compound & symmetry & system & functional & specific surface energy [J/m2] \\
\hline
Fe5Ag3 & Cmmm & (131) surface & ML-DFT (r2SCAN) & 1.49 \\